Learned estimates of DFT results for possibly hypothetical materials (not simulated directly):

With ML-r2SCAN meta-GGA, we obtain for monoclinic barium silver silicide Ba$_{8}$Ag$_{2}$Si (#8) a states at the Fermi level of 0.697 per eV per atom.
With ML-r2SCAN meta-GGA, we obtain for orthorhombic strontium palladium manganese silicide Sr$_{2}$PdMnSi$_{2}$ (#69) a states at the Fermi level of 0.385 per eV per atom.
With ML-r2SCAN meta-GGA, we obtain for tetragonal thorium ruthenium phosphide ThRu$_{2}$P$_{2}$ (#139) a states at the Fermi level of 0.466 per eV per atom.
With ML-r2SCAN meta-GGA, we obtain for tetragonal nickel rhodium sulfide NiRhS$_{2}$ (#123) a states at the Fermi level of 0.612 per eV per atom.
Calculations on monoclinic Y$_{2}$GaCoRuRh$_{3}$ (#12) with ML-r2SCAN meta-GGA yield a states at the Fermi level of 0.523 per eV per atom.
With ML-r2SCAN+rVV10, we obtain for monoclinic potassium scandium hafnium telluride K$_{3}$Sc$_{2}$HfTe$_{6}$ (#12) a states at the Fermi level of 0.412 per eV per atom.
With ML-r2SCAN meta-GGA, we obtain for tetragonal W-Ni-Cu compound W$_{6}$NiCu (#139) a states at the Fermi level of 0.480 per eV per atom.
With ML-r2SCAN meta-GGA, we obtain for orthorhombic strontium vanadium molybdenum silicide SrVMo$_{2}$Si$_{4}$ (#38) a states at the Fermi level of 0.475 per eV per atom.
With ML-r2SCAN+rVV10, we obtain for Tb5HgSe4 (I4/m) a states at the Fermi level of 0.310 per eV per atom.
With ML-r2SCAN meta-GGA, we obtain for monoclinic La-Re-Zn compound La$_{2}$ReZn$_{6}$ (#12) a states at the Fermi level of 0.507 per eV per atom.
With ML-r2SCAN meta-GGA, we obtain for cubic Mg-Au-In compound Mg$_{8}$Au$_{2}$In$_{3}$ (#229) a states at the Fermi level of 0.307 per eV per atom.
With ML-r2SCAN meta-GGA, we obtain for orthorhombic zirconium nickel boride ZrNi$_{5}$B$_{2}$ (#71) a states at the Fermi level of 0.429 per eV per atom.
Calculations on orthorhombic Ca-Mg-Au compound Ca$_{3}$MgAu$_{2}$ (#71) with ML-r2SCAN meta-GGA yield a states at the Fermi level of 0.566 per eV per atom.
With ML-r2SCAN meta-GGA, we obtain for orthorhombic Zr-Sc-Zn compound Zr$_{4}$Sc$_{4}$Zn$_{3}$ (#26) a states at the Fermi level of 0.670 per eV per atom.
Calculations on cubic nickel rhodium selenide Ni$_{4}$RhSe$_{8}$ (#216) with ML-r2SCAN meta-GGA yield a states at the Fermi level of 0.475 per eV per atom.
With ML-r2SCAN meta-GGA, we obtain for orthorhombic Ba-Pd-Pt-Sn compound Ba$_{2}$PdPtSn$_{4}$ (#38) a states at the Fermi level of 0.390 per eV per atom.
With ML-r2SCAN meta-GGA, we obtain for monoclinic In-Co-Pd compound In$_{4}$CoPd$_{2}$ (#8) a states at the Fermi level of 0.388 per eV per atom.
Calculations on cubic Au-Pt-Fe compound AuPtFe$_{4}$ (#216) with ML-r2SCAN meta-GGA yield a states at the Fermi level of 0.476 per eV per atom.
Calculations on tetragonal Ga$_{6}$Ir$_{2}$RuPt$_{2}$Au (#99) with ML-r2SCAN meta-GGA yield a states at the Fermi level of 0.262 per eV per atom.
Calculations on Ca6YbSi18Rh3 (Amm2) with ML-r2SCAN meta-GGA yield a states at the Fermi level of 0.405 per eV per atom.
With ML-r2SCAN meta-GGA, we obtain for HfNi15Sn4 (P4/mmm) a states at the Fermi level of 0.415 per eV per atom.
Calculations on CuIr4In6 (I-42m) with ML-r2SCAN meta-GGA yield a states at the Fermi level of 0.466 per eV per atom.
With ML-r2SCAN meta-GGA, we obtain for trigonal Hf$_{3}$MgSc$_{2}$Zn$_{3}$Rh$_{3}$ (#156) a states at the Fermi level of 0.641 per eV per atom.
Calculations on tetragonal Zn-Ni-Pd compound Zn$_{12}$Ni$_{5}$Pd$_{5}$ (#123) with ML-r2SCAN meta-GGA yield a states at the Fermi level of 0.321 per eV per atom.